Surrogate-model predictions

We ran ML-predicted r2SCAN+rVV10 on an AuSn$_{4}$(010)/Pd(111) junction and found that its W$_{sep}$ is 2.85 J m⁻².

When Pm-3m ScRh3(110) on P4/nmm Ta2Se(001) is calculated with ML-predicted r2SCAN+rVV10, the W$_{sep}$ is 1.73 J m⁻².

When a bcc W(111)/CoPt(100) junction is calculated with ML-predicted r2SCAN+rVV10, the W$_{sep}$ is 5.29 J m⁻².

We ran ML-predicted r2SCAN+rVV10 on a TaIr$_{3}$(100)/NiAl(110) junction and found that its W$_{sep}$ is 4.85 J m⁻².

We ran ML-predicted r2SCAN+rVV10 on a Nb$_{3}$Au(100)/Hf$_{5}$Te$_{4}$(100) junction and found that its W$_{sep}$ is 1.73 J m⁻².

We ran ML-predicted r2SCAN+rVV10 on a NbB(010)/Ca$_{3}$PN(100) junction (remark: this method failed a lab check: work of separation) and found that its W$_{sep}$ is 2.06 J m⁻².

We ran ML-predicted r2SCAN+rVV10 on a Zn(0001)/Ti$_{3}$Al(0001) junction and found that its W$_{sep}$ is 2.72 J m⁻².

We ran ML-predicted r2SCAN+rVV10 on a MgCl$_{2}$(0001)/RbNdSe$_{2}$(0001) junction and found that its W$_{sep}$ is 0.18 J m⁻².

We ran ML-predicted r2SCAN+rVV10 on a ZnO(0001)B/cubic ZrO$_{2}$(111) junction and found that its W$_{sep}$ is 2.02 J m⁻².

When P63/m Sr3GaN3(0001) on Fm-3m Cs2TeBr6(111) is calculated with ML-predicted r2SCAN+rVV10, the W$_{sep}$ is 0.57 J m⁻².

When a BaS(100)/Na$_{3}$OCl(100) junction is calculated with ML-predicted r2SCAN+rVV10, the W$_{sep}$ is 1.21 J m⁻².

We ran ML-predicted r2SCAN+rVV10 on a ScN(100)/KF(100) junction and found that its W$_{sep}$ is 0.33 J m⁻².